Surrogate-model predictions

{"compound": "monoclinic HfO2", "space_group": "P21/c", "system": "Fe on Hf's site next to Zr on Hf's site", "method": "surrogate HSE06", "binding energy (positive if they attract) (between neutral defects) [eV]": 0.03}